formula & symmetry & case & method & lattice contribution to the thermal diffusivity [mm²/s] \\
\hline
SrMg2P2 & P-3m1 & temp. 300 K & ML-r2SCAN+rVV10 & 5.1 \\
SrZrCu2O5 & P21/c & temp. 300 K & ML-r²SCAN & 1.40 \\
Mg2Al3Si2N7 & I-42m & temp. 300 K & ML-r²SCAN & 31.5 \\
SrGeOsS5 & C2/c & temp. 300 K & ML-r²SCAN & 1.58 \\
CuCoPtS4 & Imma & at 300 K & ML-r²SCAN & 9.7 \\
kozyrevskite (Cu4O(AsO4)2) & - & temp. 300 K & ML-r²SCAN & 0.62 \\
CaAlB3O7 & Cmme & temp. 300 K & ML-r²SCAN & 3.67 \\
RbLuCdTe3 & Cmcm & temp. 300 K & ML-r2SCAN+rVV10 & 0.90 \\
BaHfN2 & P4/nmm & at 300 K & ML-r²SCAN & 3.57 \\
Ba2In2CoTe2O12 & P21 & at 300 K & ML-r2SCAN+U & 1.19 \\
BaNa6Cr3HO14 & Pmmm & temp. 300 K & ML-r2SCAN+U & 0.46 \\
InSiTe & Pmm2 & temp. 300 K & ML-r2SCAN+rVV10 & 7.5 \\
K2Pt(OH)6 & P-3 & at 300 K & ML-r²SCAN & 1.08 \\
ordered Ta1.5Nb0.5O5 & P1 & temp. 300 K & ML-r²SCAN & 1.71 \\
BiSI & Pnma & temp. 300 K & ML-r2SCAN+rVV10 & 0.99 \\
Cs4Y3LuBe4S12 & Cc & temp. 300 K & ML-r2SCAN+rVV10 & 0.90 \\
AgAlCr4Te8 & F-43m & temp. 300 K & ML-r²SCAN & 3.62 \\
Ba3CaFe2S9 & P63/mmc & temp. 300 K & ML-r2SCAN+U & 0.58 \\
Sr2MgSO6 & Fm-3m & temp. 300 K & ML-r²SCAN & 3.79 \\
KBa2HfTaO7 & C2/c & temp. 300 K & ML-r²SCAN & 1.13 \\
Na2B10H10 & P6422 & temp. 300 K & ML-r²SCAN & 0.72 \\
SmAl2SCl2F5 & P1 & at 300 K & ML-r²SCAN & 0.78 \\
CeMn2O5 & Pbam & temp. 300 K & ML-r2SCAN+U & 3.53 \\
MgFe2PtO6 & R3 & temp. 300 K & ML-r²SCAN & 4.3 \\